ScAg8Zn2 [P-3m1]; ML-r2SCAN meta-GGA; incompressibility: 99 GPa